Al3AsH3P3 (Cmc21); ML-HSEsol; high-frequency relative permittivity: 6.14